According to ML-r²SCAN, dicalcium aluminate (Ca2Al2O5) [P2_12_12_1, orthorhombic] has a bulk modulus B of 123 GPa. At the ML-r²SCAN level, MoCr4V [F-43m] shows a N(EF) of 1.04 per eV per atom. At the ML-r²SCAN level, Lu2Zn2O5 [Pnma, orthorhombic] shows a m*h,∥c of 2.02 mₑ. At the ML-r2SCAN+rVV10 level, As18H36Cl4N8O6Pt [P-1] shows a valence-band density-of-states effective mass of 6.1 mₑ. At the ML-r2SCAN + SOC level, SrY2F8 [C2/m, monoclinic] shows a valence-band spin splitting of 0.00 meV. At the ML-r²SCAN level, Mn6Ge2Sb [P-62m, hexagonal] shows a spectral reflectance R(λ) at 633 nm of 53.7 %. According to ML-r²SCAN, Ba2HfTaP4 [P2/m, monoclinic] has a formation energy with SOC of -1.18 eV atom⁻¹. At the ML-r2SCAN shifted to the HSE06 gap level, Rb6PuS6 [R-3] shows an estimated absorption edge offset above Eg of 0.117 eV. At the ML-r²SCAN level, Ba2Zn4AlGe3 [P-4m2, tetragonal] shows a volume-normalised absorption cross-section of a small spherical particle in water over 400–700 nm of 11.2 μm²/μm³. According to ML-r2SCAN + SOC, Zr2(SO4)3 [P-1, triclinic] has a conduction-band spin-splitting coefficient α of 0.0000 eV Å. According to ML-r²SCAN, CaRuAlGe2 [I-4m2, tetragonal] has an energy of the lowest plasmon mode of 16.6 eV. At the ML-r²SCAN level, KGeIO6 [P312] shows a lattice vibrational free energy at 600 K of -35 meV per atom. According to ML-r²SCAN, strontium dichromate (SrCr2O7) [P2_1, monoclinic] has a maximum thickness-shear-mode (TSM) coupling coefficient k² of 2.2 %. According to ML-r²SCAN, Yb5Cr3F [I4/mcm, tetragonal] has a universal anisotropy index A^U of 0.282. According to ML-r²SCAN, Ca11GaSb9 [Iba2, orthorhombic] has a r2SCAN band gap without spin-orbit coupling of 1.13 eV. According to ML-r2SCAN shifted to the HSE06 gap, CsRbK2Sb2O5 [Cm] has a birefringence in the long-wavelength limit of 0.080.